Machine-learning estimates, not calculations

formula, symmetry, system, theory, "complex binding energy ((Li(Hf)-S(O))• formed from Li(Hf)′ + S(O)••, energy cost of separating the pair) [eV]"
monoclinic HfO2, P21/c, Li on Hf's site next to S on O's site, ML-predicted HSE, 4.89